Estimates, from a fitted model

For each compound: ML-estimated heat of formation [eV/atom]; ML-estimated room-temperature thermal conductivity [W/(m K)]; ML-estimated coefficient of thermal expansion [10⁻⁶ K⁻¹]; ML-estimated modulus of compression [GPa]; ML-estimated Debye temperature [K]
lanthanum germanide (La7Ge2): -0.50 6.9 10.6 39 179
NbS25Sb9: -0.27 1.31 17.9 18 204
CeH6C5O7: -1.1 2.58 19.1 25 335
sodium germanide (Na3Ge) (space group P63/mmc): -0.18 2.25 38.2 21 264
rubidium mercury chloride (RbHgCl3): -1.4 0.84 28.1 26 162
ZrZn5: -0.29 24.4 14.9 100 357
gold sulfide (Au2S3): 0.00 3.08 15.8 30 165
samarium dysprosium magnesium hydride (SmDy2Mg2H13): -0.51 3.11 13.9 67 478